Surrogate-model predictions

Task: estimate the estimated DFT-r2SCAN result for vacancy-assisted diffusion of substitutional As on O sites in polar orthorhombic HfO2 (-1 charge state).
Answer: migration barrier 3.09 eV